Machine-learning estimates, not calculations

At the ML-estimated r²SCAN+rVV10 level, TaGe2(0001)/LiZn(111) shows a separation work of 1.73 J/m².